* triclinic RuLaCa2S6 [P-1, triclinic]: ML-DFT-r2SCAN K0 65 GPa
* interface between Mo(110) and zircon-structured YVO4(110): ML-r2SCAN+rVV10 with HSE06 band edges Ec − EF at the interface 0.36 eV
* C15H8O7S [P-1]: ML-r2SCAN+rVV10 predicted Eg 2.40 eV
* Zr3Ti gate electrode on ZrO2, with 4.5 interfacial O atoms per nm²: ML-DFT-r2SCAN (remark: a learned potential made the glass) work of separation with slabs frozen at the interface geometry 3.85 J/m^2
* Rh(100) (Fm-3m)/AgCl(100) (Fm-3m) junction: ML-r2SCAN+rVV10 (remark: this method failed a lab check) W_sep 1.63 J/m^2
* Hf3Rh5 on c-BN(001): ML-DFT-r2SCAN interfacial energy per unit area (γ_int) 3.74 J/m^2
* tetragonal ZrPb4Ge3O12 [I4mm, tetragonal], Nb_Zr: ML-DFT-HSE06 (remark: further charges may be stable) trap level Et − Ev (+/0) 2.85 eV
* BaB8C2N6 [Pnnm], (010) surface, from the bulk band edges: ML-DFT-r2SCAN E_vac − E_VBM 1.77 eV
* amorphous silicon-antimony-sulfur (46 at.% Si, 33 at.% Sb and 21 at.% S): ML-r2SCAN+rVV10 (remark: a learned potential made the glass) formation energy -0.02 eV per atom
* orthorhombic TaTlSeO6 [Ima2, orthorhombic]: ML-DFT-r2SCAN rigidity modulus 58 GPa
* hexagonal AlGaO3 [P63/mmc, hexagonal], O_i: ML-r2SCAN with HSE06 band edges (remark: further charges may be stable) trap level Et − Ev (0/-) 3.32 eV
* Ca6ZrGa2S11 [Fm-3m]: ML-r2SCAN and r2SCAN+rVV10 high-frequency relative permittivity 5.40
* tetragonal BeP2 (beryllium diphosphide) [I4122, tetragonal], V_P, in the growth that favours it most: ML-r2SCAN with HSE06 band edges (remark: further charges may be stable) defect formation enthalpy with the Fermi energy at midgap 2.26 eV
* triclinic ZrSnO4 [P-1, triclinic], O_i: ML-r2SCAN with HSE06 band edges (remark: further charges may be stable) trap level Et − Ev (+/0) 1.17 eV
* single-layer GaS on an Y(0001) electrode: ML-r2SCAN+rVV10 with HSE06 band edges (remark: this method failed a lab check) Ec − EF at the interface 1.59 eV
* VPt2 on Ge(110): ML-r2SCAN with HSE06 band edges (remark: this method failed a lab check) Ec − EF at the interface 0.65 eV
* tetragonal Sr4Sb2O [I4/mmm, tetragonal], (001) face: ML-DFT-r2SCAN E_vac − E_VBM 3.49 eV
* orthorhombic In4Ca [Imma, orthorhombic]: ML-DFT-r2SCAN predicted Eg 0.00 eV
* monoclinic EuTa4H10C10N6O9 [P21/c, monoclinic]: ML-r2SCAN+rVV10 average electron effective mass 3.0 m₀
* orthorhombic Mg3SiO [Imma, orthorhombic], N_O: ML-DFT-HSE06 (remark: further charges may be stable) trap level Et − Ev (0/-) 0.00 eV
* cubic SnCr4Nb [F-43m, cubic]: ML-PBEsol with spin–orbit coupling intrinsic resistivity at 300 K 44.2 μΩ-cm
* amorphous Ba83Ga12Hf5 oxide: ML-r2SCAN+rVV10 (remark: a learned potential made the glass) Young's modulus (Y) 42.5 GPa
* orthorhombic PdCuSb [Pnma, orthorhombic]: ML-r2SCAN+rVV10 rigidity modulus 26.9 GPa
* tetragonal Cu12Ca [I4/mmm, tetragonal], Cu_Ca + Ca_Cu antisite pair, charge: 0: ML-DFT-r2SCAN site-exchange energy for two neighboring atoms 2.35 eV